{"formula": "glassy C:H (58 at.% C and 42 at.% H, 2.261 g/cc)", "xc": "ML-r²SCAN+rVV10", "remark": "a learned potential made the glass", "formation energy relative to the pure elements [eV atom⁻¹]": 0.2}
{"formula": "Li2Nb·2H2O", "sg": "Cmmm", "case": "(010) surface", "xc": "ML-r²SCAN+rVV10", "surface energy σ [J/m2]": 0.4}
{"formula": "cubic Na2Ti4B11O24", "sg": "#216", "xc": "ML-HSE06", "static k value": 10}
{"formula": "Be4KP3", "sg": "R-3m", "xc": "ML-HSE06", "predicted energy band gap [eV]": 1.2}